Au₂Pd₄Ti₃(001) surface (space group Pnna) by ML-RPBE => NH₂ adsorption energy (RPBE) -0.55 eV